| compound | method | remark | estimated Tauc gap energy ET [eV] |
|---|---|---|---|
| amorphous Hf₃₄.₉Al₂.₂O₄₂.₁N₂₀.₇ | ML-r2SCAN with HSE06's shift | a learned potential made the glass; this method failed a lab check | 3.6 |
| amorphous (Si₀.₆₂Ti₀.₃₈)O₂ | ML-r2SCAN with HSE06's shift | a learned potential made the glass; this method failed a lab check | 4.7 |
| amorphous (Zr₀.₄₂Si₀.₄Ti₀.₁₈)O₂ | ML-r2SCAN with HSE06's shift | a learned potential made the glass; this method failed a lab check | 4.5 |
| amorphous Nb64Ta36 oxide | ML-r2SCAN with HSE06's shift | a learned potential made the glass; this method failed a lab check | 4.2 |
| amorphous Te55Sr45 oxide | ML-r2SCAN with HSE06's shift | a learned potential made the glass; this method failed a lab check | 3.8 |
| amorphous gallium-germanium-phosphorus (17 at.% Ga, 2 at.% Ge and 81 at.% P) | ML-r2SCAN with HSE06's shift | a learned potential made the glass; this method failed a lab check | 1.6 |
| amorphous Ta47Ni42Nb11 oxide | ML-r2SCAN with HSE06's shift | a learned potential made the glass; this method failed a lab check | 4.4 |
| amorphous Hf45Al32Si23 oxynitride with 20% N | ML-r2SCAN with HSE06's shift | a learned potential made the glass; this method failed a lab check | 4.5 |
| amorphous Si81N14Mg5 oxynitride with 51% N | ML-r2SCAN with HSE06's shift | a learned potential made the glass; this method failed a lab check | 4.9 |
| amorphous As84Al16 oxide | ML-r2SCAN with HSE06's shift | a learned potential made the glass; this method failed a lab check | 4.5 |
| amorphous Mg52Hf27Al21 oxide | ML-r2SCAN with HSE06's shift | a learned potential made the glass; this method failed a lab check | 5.5 |
| amorphous Ga22Ge22Sb15Se41 | ML-r2SCAN with HSE06's shift | a learned potential made the glass; this method failed a lab check | 0.8 |
| amorphous Ga29Sb19Se22Te30 | ML-r2SCAN with HSE06's shift | a learned potential made the glass; this method failed a lab check | 0.9 |
| amorphous Hf₂₂.₄Si₁₀.₁La₄.₉O₄₃.₂N₁₉.₄ | ML-r2SCAN with HSE06's shift | a learned potential made the glass; this method failed a lab check | 4.0 |
| amorphous Bi₂₁Hf₉.₂Zr₆.₆O₆₃.₂ | ML-r2SCAN with HSE06's shift | a learned potential made the glass; this method failed a lab check | 3.5 |
| amorphous germanium-arsenic-antimony (40 at.% Ge, 14 at.% As and 46 at.% Sb) | ML-r2SCAN with HSE06's shift | a learned potential made the glass; this method failed a lab check | 0.3 |